ML-r2SCAN with HSE06 band edges predicts that a hydrogen interstitial defect in monoclinic Al1 Cu2 Ga1 S2 Se2 [C2] (remark: further charges may be stable) has a charge-state transition level (1+/0) under the CBM of 1.14 eV.

ML-r2SCAN+rVV10 with HSE06 band edges gives bromine substituting for selenium in monoclinic Ba1 Ga2 Se4 [Cc] (remark: further charges may be stable) a charge-state transition level (1+/0) under the CBM of 0.59 eV.

ML-hybrid DFT (HSE06) predicts that barium substituting for potassium in orthorhombic F8 K2 Mn1 [Pnma] (remark: further charges may be stable) has a charge-state transition level (1+/0) under the CBM of 0.78 eV.

ML-r2SCAN with HSE06 band edges gives interstitial H in YVO4 [Cmcm] (remark: further charges may be stable) a charge-state transition level (1+/0) under the CBM of 1.60 eV.

ML-r2SCAN+rVV10 with HSE06 band edges predicts that beryllium substituting for germanium in orthorhombic Ge1 S1 [Pnma] (remark: further charges may be stable) has a charge-state transition level (1+/0) under the CBM of 1.76 eV.

ML-r2SCAN with HSE06 band edges gives a tantalum-on-cobalt antisite in tetragonal Co1 O4 Ta1 [I41md] (remark: further charges may be stable) a charge-state transition level (1+/0) under the CBM of 0.47 eV.

ML-hybrid DFT (HSE06) predicts that Ag on As's site in Sr3Si2As4 [C2/c] (remark: further charges may be stable) has a charge-state transition level (1+/0) under the CBM of 1.01 eV.

ML-hybrid DFT (HSE06) gives the nitrogen self-interstitial in orthorhombic N2 Si2 Te1 [Cmc21] (remark: further charges may be stable) a charge-state transition level (1+/0) under the CBM of 2.83 eV.

ML-hybrid DFT (HSE06) gives sodium substituting for selenium in orthorhombic Se3 Ta1 Tl1 [Pnma] (remark: further charges may be stable) a charge-state transition level (1+/0) under the CBM of 0.03 eV.

ML-hybrid DFT (HSE06) predicts that silicon substituting for boron in orthorhombic B5 I1 Mg8 N10 [Imma] (remark: further charges may be stable) has a charge-state transition level (1+/0) under the CBM of 1.69 eV.

ML-DD-RSH-CAM predicts that N vacancy in GaN [F-43m] (remark: further charges may be stable) has a charge-state transition level (1+/0) under the CBM of 0.18 eV.

ML-hybrid DFT (HSE06) predicts that the cobalt vacancy in monoclinic Co1 Nb1 O4 [C2/m] (remark: further charges may be stable) has a charge-state transition level (1+/0) under the CBM of 2.78 eV.